The point defect $\mathrm{Li_{Te}}$ in ordered Na$_{0.4}$Li$_{0.6}$GaTeS (space group I4/mmm) (in the growth that favours it most) was studied in ML-r2SCAN+rVV10 with HSE06 band edges (remark: further charges may be stable), where its formation energy with Fermi level in mid gap equals 1.69 eV.

In on Cd's site in ZnCdSeS (space group R3m) (in the growth that favours it most) was studied in ML-r2SCAN+rVV10 with HSE06 band edges (remark: further charges may be stable), where its formation energy with Fermi level in mid gap equals -0.21 eV.

The point defect $\mathrm{Cu_{i}}$ in ordered Cd$_{0.4}$Zn$_{0.6}$Se (space group I-4m2) was studied in an ML model of the study of a defect (r2SCAN, against HSE06's band edges) (remark: further charges may be stable), where its defect's formation energy in mid-gap, under the growth that favours it equals 0.88 eV.

Within ML-r2SCAN with HSE06 band edges, the point defect $\mathrm{In_{Sr}}$ in In$_2$SrO$_4$ (space group P2$_1$/m) (in the growth that favours it most) (remark: further charges may be stable) is found to have a formation energy with Fermi level in mid gap of 0.65 eV.

Within ML-r2SCAN with HSE06 band edges, the point defect $\mathrm{F_{i}}$ in AcFrF$_4$ (space group P4/mmm) (in the growth that favours it most) (remark: further charges may be stable) is found to have a formation energy with Fermi level in mid gap of -0.90 eV.

Within ML-r2SCAN+rVV10 with HSE06 band edges, the point defect $\mathrm{P_{Se}}$ in BeMg$_3$Se$_4$ (space group I-42m) (in the growth that favours it most) (remark: further charges may be stable) is found to have a formation energy with Fermi level in mid gap of 1.21 eV.

The point defect $\mathrm{Co_{Pb}}$ in NpPb$_2$Cs$_2$S$_6$ (space group C2/m) was studied in an ML model of the study of a defect (r2SCAN+rVV10, against HSE06's band edges, with one trapped carrier's self-interaction removed) (remark: further charges may be stable), where its defect's formation energy in mid-gap, under the growth that favours it equals 1.00 eV.

Within ML-r2SCAN+rVV10 with HSE06 band edges, the point defect $\mathrm{V_{Ga}}$ in Ga$_2$Ge$_3$Se$_8$ (space group P-3m1) (in the growth that favours it most) (remark: further charges may be stable) is found to have a formation energy with Fermi level in mid gap of 1.18 eV.